Machine-learning estimates for materials that may not exist (not calculations):

ML-r2SCAN gives the (10-17) face of Al4IrLa in #155 a work function of 3.79 eV.